Estimated by a model fitted to DFT

ML-r2SCAN run on HfZrO4 (Pc), B migration by the interstitial mechanism, ordered ferroelectric, charge +1 finished: diffusion barrier = 1.28 eV
estimated r2SCAN run on ZnS (F-43m), Ti in interstitial configuration in charge state 0, zinc-blende finished: migration barrier = 1.19 eV
ML-HSE06 run on Cu2O (Pn-3m), interstitially diffusing La in charge state +3, cuprite finished: migration barrier = 0.86 eV
ML-predicted HSE06 run on SiC, P atom at an interstitial site in the +1 charge state, 3C finished: long-range migration barrier = 1.97 eV
ML-estimated r2SCAN run on ZrN, Ba(Zr) diffusing via V(Zr), rock-salt finished: kinetic barrier to long-range diffusion = 4.15 eV
ML-estimated HSE06 run on ZrO2 (P42/nmc), vacancy-mediated Mg diffusion, tetragonal, on Zr's site, paired with a vacancy of Zr, charge -6 finished: migration barrier = 2.64 eV
estimated r2SCAN run on fluorite-type CoSi2, Ni on Si moving with a neighbouring V_Si finished: hopping barrier for long-range diffusion = 1.69 eV
ML-predicted r2SCAN run on C54 TiSi2, Co_Si–V_Si complex finished: diffusion barrier = 1.13 eV